At the ML-DD-RSH-CAM level, O replacing Br (OBr) in CdBr₃Cl₂ [P1̄] (remark: further charges may be stable) shows a charge-state transition level (0/−) referenced to the VBM of 2.34 eV. At the ML-r2SCAN level, a Zr₂Cr₅B₄C(101) slab [I4/m] shows a work function Φ of 3.74 eV. According to ML-r²SCAN with HSE06 band edges, S on Si's site in Li4SiGeS6 [P2/m] (in the growth that favours it most) (remark: further charges may be stable) has a formation energy (EF = Eg/2) of 1.99 eV. At the ML-HSE06 level, TlCuSe₂ [I4̄2d] shows a predicted bandgap of 0.00 eV. According to ML-rev-vdW-DF2, Ba₃Sr₃Bi₂Te₄O₁₈ [Fdd2] has a predicted bandgap of 1.55 eV. At the ML-r2SCAN level, a Hf₂Mg₉Ta₃Ge₁₀(010) slab [P2₁/c] shows a work function Φ of 3.96 eV. At the ML-r²SCAN with HSE06 band edges level, C on As's site in Be2Ge2AsP3 [C2] (remark: further charges may be stable) shows a charge-state transition level (0/−) referenced to the VBM of 0.04 eV. At the ML model of a dielectric-dependent hybrid + SOC level, the β-(Al₀.₃₇₅Ga₀.₆₂₅)₂O₃/β-(Al₀.₆₂₅Ga₀.₃₇₅)₂O₃ interface (substrate: β-Al₀.₇₅In₀.₅Ga₀.₇₅O₃(010)) (remark: this method failed a lab check) shows a conduction band offset Ec(β-Al₁.₂₅Ga₀.₇₅O₃) − Ec(β-Al₀.₇₅Ga₁.₂₅O₃) of 0.49 eV. According to ML-r²SCAN+rVV10, the cubic La₂Zr₂O₇(110)/cubic Dy₂O₃(110) interface (remark: this method failed a lab check) has a work of separation W_sep of 1.78 J m⁻². According to an ML model of a dielectric-dependent hybrid + SOC, the Ba₀.₅Sr₀.₅Hf₀.₂₅Sn₀.₇₅O₃/SrZr₀.₇₅Hf₀.₂₅O₃ interface (substrate: PrScO₃(001)) (remark: this method failed a lab check) has a valence band offset Ev(Ba₀.₅Sr₀.₅Hf₀.₂₅Sn₀.₇₅O₃) − Ev(SrZr₀.₇₅Hf₀.₂₅O₃) of -0.11 eV. According to ML-r²SCAN+U+rVV10, C₂H₁₈MnBr₂O₁₂S₂ [P1̄] has an effective mass of holes of 19.2 mₑ. According to ML-PBEsol+U, CrSi2O5 [Pnma] has a static relative permittivity of 5.09. At the ML-r2SCAN level, glassy Ta₇₅B₂₅ (remark: a learned potential made the glass) shows a mass density ρm of 15.04 g/cm3. According to ML-r²SCAN+rVV10 with HSE06 band edges, the tetragonal InGaAs₂(100) [zincblende (110)]/rhombohedral Al₂O₃(011̄2) heterojunction has a valence band offset Ev(InGaAs₂) − Ev(Al₂O₃) of 3.72 eV. According to ML-HSE06 + SOC, the GaN/MgZnO (18.75% Mg) interface (substrate: GaN(0001)) (remark: this method failed a lab check) has a valence band offset Ev(GaN) − Ev(Mg₀.₁₈₇₅Zn₀.₈₁₂₅O) of 0.06 eV. At the ML-HSE06 level, Ba₂GdSbO₆ [R3̄] shows a predicted bandgap of 5.72 eV.